Machine-learning estimates, not calculations

[ML-predicted r2SCAN meta-GGA] anatase TiO2, Zn_i migration, q=+3: migration barrier = 0.85 eV
[surrogate HSE06 hybrid DFT] diamond (C), Y substitutional complexed with a Li substitutional (remark: shallow levels aren't counted): E(+2/+1) - E_VBM = 0.32 eV
[ML-estimated HSE06 hybrid DFT] rutile SnO2 [P42/mnm], C on O's site next to a vacancy of O: association energy (C_O′ + V_O^{•} -> (C_O–V_O)^{×}, isolated defects minus complex) = 1.47 eV
[surrogate r2SCAN meta-GGA] ZrN [Fm-3m], Bi migration by the vacancy mechanism, rock-salt, on N's site, paired with a vacancy of N: migration barrier = 4.12 eV